# Learned estimates of DFT results (not first-principles results)

## BGeP3O11 [R-3c, No. 167]
ML-r2SCAN+U results
remark: without LO-TO splitting
highest-frequency Γ mode without LO–TO splitting: 1373 cm^-1

## Eu2HoIrO6 [P2_1/c, No. 14]
ML-r2SCAN meta-GGA results
remark: without LO-TO splitting
highest-frequency Γ mode without LO–TO splitting: 667 cm^-1

## K4O(NO2)2 [Ccce]
ML-r2SCAN meta-GGA results
remark: without LO-TO splitting
highest-frequency Γ mode without LO–TO splitting: 1488 cm^-1

## B2S3 [P-31m]
ML-r2SCAN+rVV10 results
remark: without LO-TO splitting
highest-frequency Γ mode without LO–TO splitting: 958 cm^-1